Surrogate-model predictions for real and hypothetical materials (not simulated directly).

According to ML-r2SCAN with HSE06 band edges, Tm on Cu's site in cuprite Cu2O (remark: further charges may be stable; 4f levels left out) has a transition level above valence band (+1/0) of 1.60 eV.
At the ML-hybrid DFT (HSE06) level, a F vacancy (V_{F}) in Sb(FSeO₃)(SeO₃) (space group Cc) (remark: further charges may be stable) shows a transition level above valence band (+1/0) of 2.97 eV.
At the ML-hybrid DFT (HSE06) level, O vacancy in Ca2P2O7 (space group C2/m) (remark: further charges may be stable) shows a transition level above valence band (+1/0) of 2.65 eV.
According to ML-r2SCAN with HSE06 band edges, Nb substituting for Zr (Nb_{Zr}) in MgZrGaWN₅ (space group Pmn2₁) (remark: further charges may be stable) has a transition level above valence band (+1/0) of 2.39 eV.
According to ML-r2SCAN+rVV10 with HSE06 band edges, an Al-on-Cd antisite (Al_{Cd}) in AgCdAlSe₃ (space group Cm) (remark: further charges may be stable) has a transition level above valence band (+1/0) of 1.33 eV.
At the ML-r2SCAN with HSE06 band edges level, Cl on S's site in RbPt2S3 (space group R-3m) (remark: further charges may be stable) shows a transition level above valence band (+1/0) of 1.16 eV.
At the ML-hybrid DFT (HSE06) level, Te on As's site in BeSnAsP (space group I212121) (remark: further charges may be stable) shows a transition level above valence band (+1/0) of 1.27 eV.
According to ML-hybrid DFT (HSE06), a Se-on-Tl antisite (Se_{Tl}) in Tl₂GeSe (space group I4̄2d) (remark: further charges may be stable) has a transition level above valence band (+1/0) of 0.11 eV.
According to ML-hybrid DFT (HSE06), Cl substituting for S (Cl_{S}) in SrS₃ (space group P4̄2₁m) (remark: further charges may be stable) has a transition level above valence band (+1/0) of 0.69 eV.
At the ML-r2SCAN with HSE06 band edges level, an As vacancy (V_{As}) in MgSiAsP (space group Cc) (remark: further charges may be stable) shows a transition level above valence band (+1/0) of 0.82 eV.
At the ML-hybrid DFT (HSE06) level, Sr substituting for Ag (Sr_{Ag}) in AgCd₂InSe₄ (space group I4̄2m) (remark: further charges may be stable) shows a transition level above valence band (+1/0) of 1.19 eV.
At the ML-r2SCAN+rVV10 with HSE06 band edges level, a Cu interstitial defect (Cuᵢ) in PdSe₂O₅ (space group C2/c) (remark: further charges may be stable) shows a transition level above valence band (+1/0) of 2.03 eV.
According to ML-hybrid DFT (HSE06), a H interstitial defect (Hᵢ) in Mg₄TeSeS₂ (space group I4̄2m) (remark: further charges may be stable) has a transition level above valence band (+1/0) of 1.81 eV.
According to ML-hybrid DFT (HSE06), W on Ta's site in TaON (space group P21/c) (remark: further charges may be stable) has a transition level above valence band (+1/0) of 2.46 eV.
According to ML-r2SCAN+rVV10 with HSE06 band edges, Yb substituting for Ba (Yb_{Ba}) in BaZrS₃ (space group Pnma) (remark: further charges may be stable) has a transition level above valence band (+1/0) of 1.01 eV.
According to ML-DD-RSH-CAM, a N vacancy (V_{N}) in NiSiN₂ (space group Pna2₁) (remark: further charges may be stable) has a transition level above valence band (+1/0) of 2.13 eV.
According to ML-r2SCAN with HSE06 band edges, a Se vacancy (V_{Se}) in Ca₂SeS (space group P3m1) (remark: further charges may be stable) has a transition level above valence band (+1/0) of 2.59 eV.
According to ML-hybrid DFT (HSE06), Ca substituting for Pu (Ca_{Pu}) in KPuTeSe (space group R3m) (remark: further charges may be stable) has a transition level above valence band (+1/0) of 0.12 eV.
At the ML-r2SCAN with HSE06 band edges level, a Cl vacancy (V_{Cl}) in CrO₂Cl₂ (space group P2₁) (remark: further charges may be stable) shows a transition level above valence band (+1/0) of 1.63 eV.
According to ML-r2SCAN with HSE06 band edges, Cl substituting for O (Cl_{O}) in CaYCd₃AsO₇ (space group Pm3̄m) (remark: further charges may be stable) has a transition level above valence band (+1/0) of 1.44 eV.
At the ML-r2SCAN with HSE06 band edges level, Cl on Se's site in RhSbSe (space group P213) (remark: further charges may be stable) shows a transition level above valence band (+1/0) of 1.13 eV.
At the ML-hybrid DFT (HSE06) level, F substituting for O (F_{O}) in ZrO₂ (space group Pbca) (remark: further charges may be stable) shows a transition level above valence band (+1/0) of 5.07 eV.
At the ML-r2SCAN with HSE06 band edges level, a Sc self-interstitial (Scᵢ) in Sc₄C₃ (space group I4̄3d) (remark: further charges may be stable) shows a transition level above valence band (+1/0) of 0.88 eV.
According to ML-r2SCAN with HSE06 band edges, a N vacancy (V_{N}) in Hf₃S₃N₂ (space group Cm) (remark: further charges may be stable) has a transition level above valence band (+1/0) of 2.62 eV.
According to ML-hybrid DFT (HSE06), B substituting for P (B_{P}) in Ca₄GeP₄ (space group P4₂/nmc) (remark: further charges may be stable) has a transition level above valence band (+1/0) of 0.46 eV.
At the ML-hybrid DFT (HSE06) level, Zn on B's site in Sr7Zr(BO3)6 (space group Cm) (remark: further charges may be stable) shows a transition level above valence band (+1/0) of 0.81 eV.
According to ML-hybrid DFT (HSE06), a H interstitial defect (Hᵢ) in ZnO₂ (space group Pa3̄) (remark: further charges may be stable) has a transition level above valence band (+1/0) of 0.45 eV.
At the ML-hybrid DFT (HSE06) level, Ga on Ge's site in Rb3AuGe4 (space group Pmmn) (remark: further charges may be stable) shows a transition level above valence band (+1/0) of 0.15 eV.
According to ML-hybrid DFT (HSE06), Si on N's site in ScN (space group Fm-3m) (remark: further charges may be stable) has a transition level above valence band (+1/0) of 0.59 eV.
According to ML-hybrid DFT (HSE06), a F-on-Am antisite (F_{Am}) in K₄AmF₁₀ (space group C2/m) (remark: further charges may be stable) has a transition level above valence band (+1/0) of 0.87 eV.
According to ML-hybrid DFT (HSE06), O vacancy in Na3BO3 (space group P21/c) (remark: further charges may be stable) has a transition level above valence band (+1/0) of 2.90 eV.
At the ML-hybrid DFT (HSE06) level, a P-on-In antisite (P_{In}) in In₃AlP₄ (space group P4̄3m) (remark: further charges may be stable) shows a transition level above valence band (+1/0) of 1.31 eV.